Predictions of a model fitted to DFT for possibly hypothetical materials (not first-principles results):

Crystal; Functional; Remark; Electron barrier height [eV]
B2 TiRe(110)/rock-salt potassium fluoride (100) interface; ML-r2SCAN+rVV10 with HSE06 band edges; this method failed a lab check; 1.91
B2 TiRe(100)/cubic boron arsenide (110) interface, fit 3; ML-r2SCAN+rVV10 with HSE06 band edges; this method failed a lab check; 1.26
P4/mmm BaNb7O9(001) on P21/m V2O5(001); ML-r2SCAN+rVV10 with HSE06 band edges; this method failed a lab check; 0.34
orthorhombic Cu2SnTe3(010)/orthorhombic barium titanate (100) interface; ML-r2SCAN+rVV10 with HSE06 band edges; this method failed a lab check; 0.69
cubic lutetium monosulfide (100)/tetragonal CuBSe2(110) interface; ML-r2SCAN+rVV10 with HSE06 band edges; this method failed a lab check; 1.26
Fm-3m Ag(100) on I4/mmm K2HgO2(110); ML-r2SCAN+rVV10 with HSE06 band edges; this method failed a lab check; 0.81
cubic zirconium nitride (100)/monoclinic SrBi2O4(100) interface; ML-r2SCAN+rVV10 with HSE06 band edges; this method failed a lab check; 0.06
hexagonal nickel arsenide (10-11)/tetragonal zirconia(001) interface; ML-r2SCAN+rVV10 with HSE06 band edges; this method failed a lab check; 1.36
rhombohedral diyttrium carbide (0001)/monoclinic indium germanate (110) interface; ML-r2SCAN+rVV10 with HSE06 band edges; this method failed a lab check; -0.36
hexagonal Nb3S4(10-10)/proustite silver thioarsenite (11-20) interface; ML-r2SCAN+rVV10 with HSE06 band edges; this method failed a lab check; 1.05
Pm-3m Pd3Sn(110) on I-42d ZnCN2(110); ML-r2SCAN+rVV10 with HSE06 band edges; this method failed a lab check; 2.89
tantalum nitride (10-10) [P-62m]/cubic barium fluoride (111) interface; ML-r2SCAN+rVV10 with HSE06 band edges; this method failed a lab check; 2.09
Fm-3m YSe(100) on Pm-3m KZnF3(100); ML-r2SCAN+rVV10 with HSE06 band edges; this method failed a lab check; 0.49
rhombohedral Ti5Al2C3(0001)/antiperovskite Sr3BiN(100) interface; ML-r2SCAN+rVV10 with HSE06 band edges; this method failed a lab check; 0.29
Fm-3m Pt(100) on Pa-3 PtP2(100); ML-r2SCAN+rVV10 with HSE06 band edges; this method failed a lab check; 1.09
orthorhombic Zr3AlN(001)/cubic cadmium telluride (100) interface; ML-r2SCAN+rVV10 with HSE06 band edges; this method failed a lab check; 0.19
α-Ta(110)/cubic barium telluride (100) interface; ML-r2SCAN+rVV10 with HSE06 band edges; this method failed a lab check; 0.05
P63/mmc C(0001) on I-42d ZnSnAs2(101); ML-r2SCAN+rVV10 with HSE06 band edges; this method failed a lab check; 0.22
α-W(100)/rhombohedral Sb2Te2Se(0001) interface; ML-r2SCAN+rVV10 with HSE06 band edges; this method failed a lab check; -0.16
orthorhombic copper germanium telluride (101)/cubic beryllium selenide (110) interface; ML-r2SCAN+rVV10 with HSE06 band edges; this method failed a lab check; 1.62
Fm-3m NdSe(100) on Fm-3m PbS(100); ML-r2SCAN+rVV10 with HSE06 band edges; "this method failed a lab check; 4f levels left out"; -0.66
P63/mmc Ru(10-10) on Pnma Sn2S3(001); ML-r2SCAN+rVV10 with HSE06 band edges; this method failed a lab check; 0.61
P-3m1 Ta2C(01-11) on F-43m HoAuSn(110), fit 2; ML-r2SCAN+rVV10 with HSE06 band edges; "this method failed a lab check; 4f levels left out"; 0.10
R-3m Sb(0001) on Pnnm FeP2(101); ML-r2SCAN+rVV10 with HSE06 band edges; this method failed a lab check; 0.76